amorphous B$_{0.5}$Si$_{0.5}$N$_{1.17}$ gate dielectric on indium antimonide by ML-r2SCAN with hybrid band edges (remark: a learned potential made the glass; this method failed a lab check) => electron barrier 3.45 eV
amorphous Hf0.7Ta0.3O1.31N0.56 on GaN by ML-r2SCAN with hybrid band edges (remark: a learned potential made the glass; this method failed a lab check) => electron barrier 0.83 eV
amorphous Y$_{0.7}$Ta$_{0.3}$O$_{1.54}$N$_{0.17}$ gate dielectric on 4H-SiC by ML-r2SCAN with hybrid band edges (remark: a learned potential made the glass; this method failed a lab check) => electron barrier 0.08 eV
amorphous Al$_2$Ca$_2$O$_5$ gate dielectric on InGaAs$_2$ by ML-r2SCAN with hybrid band edges (remark: a learned potential made the glass; this method failed a lab check) => electron barrier 2.84 eV
amorphous Nb$_2$Si$_2$O$_9$ gate dielectric on 1L-WS$_2$ by ML-r2SCAN with hybrid band edges (remark: a learned potential made the glass; this method failed a lab check) => electron barrier 0.41 eV
amorphous Zn$_2$Dy$_2$O$_5$ gate dielectric on gallium nitride by ML-r2SCAN with hybrid band edges (remark: a learned potential made the glass; this method failed a lab check; 4f levels left out) => electron barrier 0.35 eV
amorphous thulium niobate gate dielectric on 1L-WS$_2$ by ML-r2SCAN with hybrid band edges (remark: a learned potential made the glass; this method failed a lab check; 4f levels left out) => electron barrier 1.01 eV
amorphous Ge$_{0.9}$Si$_{0.1}$O$_{1.22}$N$_{0.52}$ gate dielectric on 1L-WSe$_2$ by ML-r2SCAN with hybrid band edges (remark: a learned potential made the glass; this method failed a lab check) => electron barrier -0.11 eV
amorphous Al$_{0.5}$Ho$_{0.5}$O$_{1.09}$N$_{0.27}$ gate dielectric on 4H-SiC by ML-r2SCAN with hybrid band edges (remark: a learned potential made the glass; this method failed a lab check; 4f levels left out) => electron barrier 0.41 eV
amorphous Sc$_{0.9}$La$_{0.1}$O$_{0.91}$Lu$_{0.39}$ gate dielectric on 1L-WS$_2$ by ML-r2SCAN with hybrid band edges (remark: a learned potential made the glass; this method failed a lab check) => electron barrier 2.31 eV
amorphous indium oxide gate dielectric on Si$_3$Ge by ML-r2SCAN with hybrid band edges (remark: a learned potential made the glass; this method failed a lab check) => electron barrier -1.41 eV
amorphous Ho$_{0.7}$Ti$_{0.3}$O$_{1.2}$N$_{0.3}$ gate dielectric on silicon by ML-r2SCAN with hybrid band edges (remark: a learned potential made the glass; this method failed a lab check; 4f levels left out) => electron barrier 1.09 eV